Wherever a method is named below, the value is a machine-learned estimate of what it would give, not a calculation or measurement. Some random noise has been added.

Our ML-hybrid DFT (HSE06) estimate of the E_b for neutral defects (positive if bound) for P on Zn's site next to interstitial B in wurtzite ZnO (P63mc) is about 1.63 eV.
Checked the ML-hybrid DFT (HSE06) binding energy Eb (neutral defects, positive means attraction) for a complex of a vacant Y site and F in an interstitial position in C-type yttrium oxide and got about 0.48 eV.
[ML-hybrid DFT (HSE06)] The binding energy (positive if they attract) (between neutral defects) for a S_{i}-Zn_{Al} pair in AlAs is 1.0 eV.
For the E_bind (neutral pair from neutral constituents, isolated defects minus complex) of a Pd–Mo defect pair (Pd_i–Mo_i) in rhombohedral perovskite LaAlO3, ML-hybrid DFT (HSE06) yields 0.6 eV.
For a Co interstitial defect neighboring a vanadium interstitial defect in GaP, ML-hybrid DFT (HSE06) gives the binding energy (positive if they attract) (between neutral defects) as 1.5 eV.
As for Se on O's site next to Sr on Hf's site in monoclinic HfO2 (P21/c), the association energy for neutral defects (isolated defects minus complex) with ML-hybrid DFT (HSE06) comes out at 1.7 eV.
If ML-hybrid DFT (HSE06) is used for a nickel–nickel defect pair (Ni_i–Ni_In) in bixbyite In2O3 (Ia-3), the resulting pairing energy for neutral defects (positive = bound) is 1.39 eV.
ML-hybrid DFT (HSE06) predicts the binding energy (positive if they attract) (between neutral defects) for F on O's site next to interstitial Pt in cubic Y2O3 (Ia-3) to be about 1.38 eV.
As for interstitial hafnium neighboring interstitial iron (Hfᵢ–Feᵢ) in ceria (CeO₂), the binding energy (positive if they attract) (between neutral defects) with ML-hybrid DFT (HSE06) comes out at 0.34 eV.
Based on ML-hybrid DFT (HSE06), the binding energy (positive if they attract) (between neutral defects) for a defect pair of a sodium substitutional on germanium and a nitrogen substitutional on oxygen (Na<sub>Ge</sub>–N<sub>O</sub>) in rutile germanium(IV) oxide is estimated at about 0.9 eV.
Result for a Cr_Ge-Cu_i pair in α-quartz germanium oxide, ML-hybrid DFT (HSE06) level, binding energy E_b for neutral defects (positive = bound): 3.48 eV.
